Q: What does ML-r2SCAN give for P4 S3 Y8 (space group Aem2, no. 39)?
A: The speed of longitudinal sound waves is 6.03 km/s.

Q: What does ML-r2SCAN+U give for As2 Cu1 O8 Zr2 (space group P-1, no. 2)?
A: The speed of longitudinal sound waves is 4.69 km/s.

Q: What does ML-r2SCAN+rVV10 give for Ta2 Te3 (space group C2/m, no. 12)?
A: The speed of longitudinal sound waves is 2.77 km/s.

Task: estimate the ML-r2SCAN result for zirconium monoboride (space group I4$_1$/amd, no. 141).
Answer: speed of longitudinal sound waves 7.63 km/s